Surrogate-model predictions

| Crystal | Space group | Case | Functional | Result |
|---|---|---|---|---|
| zircon-type HfSiO₄ | - | Se_O–Y_Hf center | ML-DFT-HSE06 | association energy for Fermi energy at mid-gap (isolated defects minus complex) 0.04 eV |
| wurtzite BeO | P63mc | Ag on Be's site next to interstitial Na | ML-predicted DFT-HSE06 | association energy for Ag_Be× + Naᵢ• ⇌ (Ag_Be-Naᵢ)• (isolated defects minus complex) 0.36 eV |
| wurtzite AlN | - | La_Al–Se_N center | ML-estimated DFT-HSE06 | association energy for La_Al× + Se_N× + e⁻ ⇌ (La_Al-Se_N)′ (isolated defects minus complex) 0.41 eV |
| theta-Al₂O₃ | - | F_O–Zn_Al center | surrogate DFT-HSE06 | association energy for F_O• + Zn_Al× ⇌ (F_O-Zn_Al)• (isolated defects minus complex) 0.44 eV |
| 2H-WS2 | P63/mmc | C on W's site next to Y on W's site | ML-estimated DFT-HSE06 | association energy for Fermi energy at mid-gap (isolated defects minus complex) 0.84 eV |
| ZB InP | - | Lu_In–W_In center | ML-estimated DFT-HSE06 | association energy for Fermi energy at mid-gap (isolated defects minus complex) 0.07 eV |
| zinc-blende ZnSe | F-43m | P on Zn's site next to interstitial Fe | ML-DFT-HSE06 | association energy for P_Zn• + Feᵢ× ⇌ (P_Zn-Feᵢ)• (isolated defects minus complex) 0.69 eV |
| rocksalt MgO | - | Al_Mg–Ti_Mg center | ML-DFT-HSE06 | association energy for Al_Mg• + Ti_Mg× ⇌ (Al_Mg-Ti_Mg)• (isolated defects minus complex) 0.07 eV |
| β-Ga2O3 | C2/m | Sr on Ga's site next to interstitial H | ML-DFT-HSE06 | association energy for Fermi level at the host's own trapped hole's level (isolated defects minus complex) 0.13 eV |
| zincblende SiGe | F4̄3m, No. 216 | Au_Ge–Sb_Si center, alloy in an ordered configuration | estimated DFT-HSE06 | association energy for Au_Ge′′ + Sb_Si• ⇌ (Au_Ge-Sb_Si)′ (isolated defects minus complex) 1.04 eV |
| wurtzite ZnO | P63mc | interstitial H next to interstitial Zn | surrogate DFT-HSE06 | association energy for Hᵢ• + Znᵢ•• ⇌ (Hᵢ-Znᵢ)••• (isolated defects minus complex) -0.88 eV |
| 2H-WSe₂ | - | Fe_W–Lu_W center | surrogate DFT-HSE06 | association energy for Fermi energy at the valence band edge (isolated defects minus complex) 0.46 eV |
| 3C-SiC | F4̄3m, No. 216 | Cl_Si–Fᵢ center | estimated DFT-HSE06 | association energy for Fermi energy at mid-gap (isolated defects minus complex) 2.41 eV |
| ZnTe | F-43m | Fe on Zn's site next to Si on Zn's site | estimated DFT-HSE06 | association energy for Fe_Zn× + Si_Zn′′ ⇌ (Fe_Zn-Si_Zn)′′ (isolated defects minus complex) 0.24 eV |
| low quartz (SiO₂) | - | S_O–Crᵢ center | ML-DFT-HSE06 | association energy for neutral defects (isolated defects minus complex) 0.48 eV |
| cubic ZnS | - | Li_Zn–Se_S center | ML-estimated DFT-HSE06 | association energy for Fermi energy at mid-gap (isolated defects minus complex) 0.11 eV |